Surrogate-model predictions

Crystal & Space group & Case & Functional & Remark & Result \\
\hline
4H-carborundum & P6_3mc, No. 186 & I incorporated on the Si sublattice adjacent to Al incorporated on the Si sublattice & ML-HSE06 & shallow levels aren't counted & acceptor ionization energy (1-/0) 2.78 eV \\
Si2N2O & Cmc21 & interstitial C next to interstitial H & surrogate HSE06 & shallow levels aren't counted & charge-state transition level (0/1+) referenced to the VBM 2.73 eV \\
BN & F-43m & In on B's site next to Zn on B's site & surrogate HSE06 & shallow levels aren't counted & charge-state transition level (1-/0) under the CBM 4.31 eV \\
monoclinic gallia & - & interstitial Cu atom adjacent to N incorporated on the O sublattice & ML-estimated HSE06 & shallow levels aren't counted & charge-state transition level (2+/3+) under the CBM 3.36 eV \\
elemental silicon-I & - & interstitial vanadium atom adjacent to an interstitial C atom & estimated HSE06 & shallow levels aren't counted & charge-state transition level (0/1+) referenced to the VBM 0.77 eV \\
indium gallium zinc oxide & P2/m, No. 10 & Ti incorporated on the In sublattice adjacent to P incorporated on the Ga sublattice, alloy in an ordered configuration & surrogate HSE06 & shallow levels aren't counted & charge-state transition level (1+/3+) referenced to the VBM 2.64 eV \\
zinc-blende SiGe & F-43m, No. 216 & interstitial Be atom adjacent to a Si monovacancy, alloy in an ordered configuration & ML-estimated HSE06 & - & pair binding energy (> 0 is attractive) for (V_Si-Be_i)^{2-} formed from V_Si^{2-} + Be_i^{0} 2.03 eV \\
m-hafnium dioxide & - & W incorporated on the Hf sublattice adjacent to Na incorporated on the Hf sublattice & ML-HSE06 & - & pair binding energy (> 0 is attractive) for (Na_Hf-W_Hf)^{2-} formed from Na_Hf^{3-} + W_Hf^{1+} 0.98 eV \\